Estimates, from a fitted model

For each compound: ML-estimated conduction-band effective mass [m₀]; ML-estimated melting point [kelvin]; ML-estimated highest optical phonon frequency [cm⁻¹]; ML-estimated band gap [eV]
Ga2Ti3Ca3O12 (No. 230): 2.39, 1900, 810, 3.73
Cs2RuCl6: 7.6, 750, 353, 1.66
BaNaB0.8O3N0.2: 2.23, 1300, 1403, 4.03
FeBr: 2.76, 850, 254, 2.55
Sr0.94Bi0.06SnO3 (No. 62): 0.387, 2100, 745, 4.03
CdIn2O0.24S3.76: 0.158, 1400, 381, 2.30
Pd3HfBaO9: 1.66, 1600, 707, 1.56